A fitted model's guesses for real and hypothetical materials (not simulated directly).

monoclinic CoW(PO4)2 in C2/m, no. 12 by ML-DFT (r2SCAN) => distance to the next valence band of its spin 0.249 eV
trigonal RaMgNiF6 in P-31c, no. 163 by ML-r²SCAN+U => distance to the next valence band of its spin 0.000 eV
CsLa9Ir4O24 in I4/m by ML-DFT (r2SCAN) => distance to the next valence band of its spin 0.010 eV
orthorhombic La3CrSe6 in Pnnm, no. 58 by ML-r²SCAN+rVV10 => distance to the next valence band of its spin 0.056 eV
tetragonal MnBi2GeSe6 in P4/m, no. 83 by ML-DFT (r2SCAN) => distance to the next valence band of its spin 0.028 eV
orthorhombic Gd2OS2 in Pnma, no. 62 by ML-DFT (r2SCAN) => distance to the next valence band of its spin 0.024 eV
monoclinic Cs2KV(CN)6 in P21/c, no. 14 by ML-DFT (r2SCAN) => distance to the next valence band of its spin 0.000 eV
monoclinic Na4NpS4 in C2/m, no. 12 by ML-r²SCAN+rVV10 => distance to the next valence band of its spin 0.103 eV
Cu3Ni6Cl10O3F5 in C2/c by ML-r²SCAN+U => distance to the next valence band of its spin 0.006 eV
tetragonal Mg3Fe2Zr2SiO12 in I41/acd, no. 142 by ML-r²SCAN+U => distance to the next valence band of its spin 0.000 eV
hexagonal KGe2V3O9 in P63/mmc, no. 194 by ML-r²SCAN+U => distance to the next valence band of its spin 0.001 eV
triclinic Ca2Zn2NiO5 in P1, no. 1 by ML-r²SCAN+U => distance to the next valence band of its spin 0.104 eV
triclinic Sr10Ti3Mn2Nb2V3O30 in P-1, no. 2 by ML-r²SCAN+U => distance to the next valence band of its spin 0.047 eV
orthorhombic KGdZnO3 in Cmcm, no. 63 by ML-DFT (r2SCAN) => distance to the next valence band of its spin 0.004 eV
orthorhombic MnTl4CoS4 in Ibam, no. 72 by ML-r²SCAN+rVV10 => distance to the next valence band of its spin 0.041 eV
triclinic C28H24CoN18 in P-1, no. 2 by ML-r²SCAN+rVV10 => distance to the next valence band of its spin 0.120 eV